Estimates from a network trained on simulations for known or invented materials.

With ML-r2SCAN meta-GGA, we obtain for a (10$\bar{1}$0)-oriented surface of Sr$_7$CaSc$_4$Bi$_8$ in R32 (from the bulk band edges) an ionization potential (IP) of 3.27 eV.

Calculations on a ($\bar{1}$12)-oriented surface of Rb$_8$CuPd$_3$Cl$_{16}$ in P$\bar{1}$ (from the bulk band edges) with ML-HSE06 hybrid DFT yield an ionization potential (IP) of 6.55 eV.

With ML-HSE06 hybrid DFT, we obtain for a (10$\bar{1}$)-oriented surface of Sr$_5$CaTe$_6$ in C2/m (from the bulk band edges) an ionization potential (IP) of 4.89 eV.

Calculations on a (100)-oriented surface of K$_2$AgTlO$_3$ in P2$_1$/c (from the bulk band edges) with ML-r2SCAN meta-GGA yield an ionization potential (IP) of 3.79 eV.

With ML-HSE06 hybrid DFT, we obtain for a (011)-oriented surface of Be$_2$HgS$_3$ in Fdd2 (from the bulk band edges) an ionization potential (IP) of 6.71 eV.

Calculations on a (10$\bar{1}$1)-oriented surface of SrCa$_2$O$_6$ in P$\bar{3}$1m (from the bulk band edges) with ML-HSE06 hybrid DFT yield an ionization potential (IP) of 5.28 eV.

With ML-r2SCAN meta-GGA, we obtain for a (11$\bar{2}$0)-oriented surface of SrSiTeO$_6$ in P312 (from the bulk band edges) an ionization potential (IP) of 8.03 eV.

Calculations on a (110)-oriented surface of ScAlP$_2$ in I$\bar{4}$2d (from the bulk band edges) with ML-r2SCAN+rVV10 yield an ionization potential (IP) of 5.39 eV.

Calculations on the (131) surface of BaMg5Te6 in C2/m (from the bulk band edges) with ML-HSE06 hybrid DFT yield an ionization potential (IP) of 4.80 eV.

Calculations on the (110) surface of GeTa2O6 in C2/c (from the bulk band edges) with ML-HSE06 hybrid DFT yield an ionization potential (IP) of 6.63 eV.

With ML-r2SCAN meta-GGA, we obtain for the (011) surface of CsAs2S3 in Pmmn (from the bulk band edges) an ionization potential (IP) of 5.01 eV.

Calculations on a (110)-oriented surface of Li$_2$C$_2$O$_7$ in C2/m (from the bulk band edges) with ML-HSE06 hybrid DFT yield an ionization potential (IP) of 8.48 eV.

Calculations on a (10$\bar{1}$0)-oriented surface of NaCrSnS$_4$ in P6$_3$ (from the bulk band edges) with ML-r2SCAN+rVV10 yield an ionization potential (IP) of 5.88 eV.

Calculations on a (01$\bar{1}$)-oriented surface of In$_2$TiS$_3$ in P$\bar{1}$ (from the bulk band edges) with ML-r2SCAN+rVV10 yield an ionization potential (IP) of 4.77 eV.

With ML-HSE06 hybrid DFT, we obtain for a (01$\bar{1}$2)-oriented surface of SrMn$_2$As$_2$ in P$\bar{3}$m1 (from the bulk band edges) an ionization potential (IP) of 4.01 eV.

With ML-HSE06 hybrid DFT, we obtain for a (121)-oriented surface of YAlO$_3$ perovskite (from the bulk band edges) an ionization potential (IP) of 8.16 eV.